Estimated by a model fitted to DFT

crystal  functional  remark  work of separation per unit area [J m⁻²]
Ca3WO6 (010) [P21/c] grown on BiInO3 (100) [Pna21]  ML-estimated r2SCAN+rVV10  -  2.12
MoC (10-11) [P-6m2] grown on KCuO2 (110) [Cmcm]  ML-estimated r2SCAN+rVV10  this method failed a lab check: work of separation  2.49
Ti3AlC2 (0001) [P63/mmc] grown on Fe4N (100) [Pm-3m]  ML-estimated r2SCAN+rVV10  -  4.17
Sr2Nb2O7 (010) [Cmc21] grown on Ag2O (110) [Pn-3m]  ML-estimated r2SCAN+rVV10  -  1.02